{"compound": "Ga₃Al₅O₁₂", "space_group": "P1̄", "method": "ML-r²SCAN", "enthalpy of formation [eV atom⁻¹]": -2.85}
{"compound": "Al₂O₃–TiO₂ glass (51.5 mol% Al₂O₃, 48.5 mol% TiO₂)", "method": "ML-r2SCAN+rVV10", "remark": "a learned potential made the glass", "tensile modulus [GPa]": 150}
{"compound": "Ge₃₅Te₃₃S₃₂ glass (at.%)", "method": "ML-r2SCAN+rVV10", "remark": "a learned potential made the glass", "ρ [g/cm^3]": 4.29}
{"compound": "amorphous Lu60Al32B8 oxide", "method": "ML-r2SCAN with HSE06's shift", "remark": "a learned potential made the glass; this method failed a lab check", "predicted Tauc optical gap [eV]": 5.41}
{"compound": "InAl₂N₃", "space_group": "Cm", "system": "N_Al defect", "method": "ML-HSE06", "remark": "further charges may be stable", "acceptor ionization energy (0/1−) [eV]": 2.34}
{"compound": "SrRhTeO6", "space_group": "P-31c", "method": "ML-r²SCAN", "CBM effective mass [mₑ]": 11.8}
{"compound": "(101̄1)-oriented GaIrSe₃ surface", "space_group": "P3̄m1", "system": "from the bulk band edges", "method": "ML-r2SCAN+rVV10", "IP [eV]": 5.27}
{"compound": "Tl₄NiCuC₁₂", "space_group": "P4/mmm", "method": "ML-HSE06", "remark": "without LO-TO splitting", "highest optical phonon frequency at Γ [cm-1]": 1923}
{"compound": "Hf4CuSi4 on ZnSe(001)", "method": "ML-r²SCAN", "specific interfacial energy [J/m²]": 0.31}
{"compound": "amorphous Al53Co35La12 oxide", "method": "ML-r2SCAN+rVV10", "remark": "a learned potential made the glass", "formation energy per atom [eV atom⁻¹]": -2.87}
{"compound": "magnesium dinitrate", "space_group": "Pa3̄", "method": "ML-r²SCAN", "high-frequency dielectric constant": 2.34}
{"compound": "Ca₀.₅Ba₀.₅HfO₃–PbSn₀.₂₅Zr₀.₇₅O₃ heterointerface grown on PbSnO₃(001)", "method": "an ML model of a dielectric-dependent hybrid + SOC", "remark": "this method failed a lab check", "VBM of Ba₀.₅Ca₀.₅HfO₃ relative to PbZr₀.₇₅Sn₀.₂₅O₃ [eV]": -1.18}
{"compound": "trigonal HfSe₂ (0001) on a tetragonal Ga₂Te₅ (101) substrate", "method": "ML-r2SCAN+rVV10", "remark": "this method failed a lab check", "work of separation per unit area [J/m²]": 0.22}
{"compound": "BaBi on amorphous SiO2", "method": "ML-r²SCAN", "remark": "a learned potential made the glass; this method failed a lab check", "EWF [eV]": 2.98}
{"compound": "(101)-oriented Ba₃GaTiN₄ surface", "space_group": "Pnna", "method": "ML-r²SCAN", "energy of adsorption of OOH (r²SCAN meta-GGA) [eV]": 1.36}
{"compound": "hexagonal Ta₅N₆ (0001) on cubic BaF₂ (111)", "method": "ML-r2SCAN+rVV10 with HSE06 band edges", "remark": "this method failed a lab check", "Schottky barrier height for electrons [eV]": 1.62}
{"compound": "Zr₂Ru₃Si₂", "space_group": "R3m", "method": "ML-r²SCAN", "remark": "without LO-TO splitting", "highest optical phonon frequency at Γ [cm-1]": 341}
{"compound": "CdSnAsP", "space_group": "I212121", "method": "ML-r2SCAN+rVV10", "directionally averaged lattice thermal conductivity κl at 300 K for a monoisotopic composition (Peierls–Boltzmann equation, r2SCAN) [W/(m K)]": 10.9}
{"compound": "La₂CdO₄", "space_group": "I4/mmm", "method": "ML-r²SCAN", "enthalpy of formation [eV atom⁻¹]": -2.89}
{"compound": "Sc₂B₃Cl", "space_group": "P6̄m2", "method": "ML-r²SCAN", "plasma frequency [eV]": 3.19}
{"compound": "Sc3Ca on amorphous SiO2", "method": "ML-r²SCAN", "remark": "a learned potential made the glass; this method failed a lab check", "EWF [eV]": 2.99}
{"compound": "(011)-oriented TiY₂Mg₂BeB₁₂ surface", "space_group": "Pnma", "method": "ML-r²SCAN", "work function φ [eV]": 3.73}
{"compound": "NiTe₂/PtTe₂ monolayer contact", "method": "ML-r2SCAN+rVV10 with HSE06 band edges", "remark": "this method failed a lab check", "Schottky barrier height for electrons [eV]": 0.63}
{"compound": "Zr₂CuZn₁₆", "space_group": "Imm2", "method": "ML-r²SCAN", "shear modulus G [GPa]": 64}